At the ML-DFT (r2SCAN) level, amorphous Al57Ta36P7 oxide (remark: a learned potential made the glass) shows a total dielectric constant (electronic + ionic) of 10.6.
At the ML-r2SCAN+rVV10 with HSE06 band edges level, the FeSe₂(001) [Pnnm]/HfZrO₄(101) [P1̄] [baddeleyite (-101)] interface shows a valence band step from the substrate to the film of 2.61 eV.
At the ML-r2SCAN+rVV10 level, the (20-1) surface of GaSb3O6 [P21/c] (from the bulk band edges) shows an ionization potential (IP) of 5.69 eV.
At the ML-DFT (r2SCAN) level, monoclinic TaV₂Mo₃Rh [#12] shows an estimated band gap of 0.00 eV.
At the ML-r2SCAN+rVV10 with HSE06 band edges level, the AlGaN₂(010) [Pmc2₁] [wurtzite (10-10)]/SrTiO₃(100) [Pm3̄m] interface shows a valence band step from the substrate to the film of 0.68 eV.
At the ML-DD-RSH-CAM level, the point defect Ce_Zn in orthorhombic Rb₂ZnH₄ [#62] (remark: further charges may be stable) shows a (+/0) charge transition level above the VBM of 4.95 eV.
According to ML-r2SCAN+rVV10 with HSE06 band edges, the CuAlO₂(011̄2) [R3̄m]/NiBr₂(0001) [R3̄m] interface has a valence band step from the substrate to the film of 1.21 eV.
According to ML-DFT (r2SCAN), tetragonal Ag₂NbO₃ [#123] has an unscreened plasma frequency ωp from the r²SCAN functional of 3.80 eV.
According to ML-r2SCAN and r2SCAN+rVV10, hexagonal Ga₃AsP₂ [#186] has an εs of 11.7.
According to ML-r2SCAN+rVV10, Ge–Ti–O–N glass (26.6 at.% Ge, 8.9 at.% Ti, 51.6 at.% O and 12.9 at.% N) (remark: a learned potential made the glass) has a volumetric mass density of 4.11 g/cm3.
At the ML-hybrid DFT (HSE06) level, monoclinic YThPO₂ [#12] shows an estimated band gap of 1.56 eV.
At the ML-DFT (r2SCAN) level, AlCu2BiRh2S6 [P-1] shows a bulk elastic modulus of 95 GPa.
At the ML-DFT (r2SCAN) level, Sr4NiGa3 [P4/mmm] shows an E_f of -0.25 eV/atom.
According to ML-HSE06+SOC, the Ga₀.₈₇₅Al₀.₁₂₅N/Ga₀.₇₅In₀.₂₅N heterojunction on Al₀.₁₈₇₅Ga₀.₈₁₂₅N(0001) (remark: this method failed a lab check) has a conduction band step from the first layer to the second layer of -0.83 eV.
According to ML-DFT (r2SCAN), amorphous Ta54Sb46 oxide (remark: a learned potential made the glass) has a formation energy of -2.36 eV/atom.
At the ML-DFT (r2SCAN) level, CaAl9GaFe [P-4m2] shows an estimated band gap of 0.00 eV.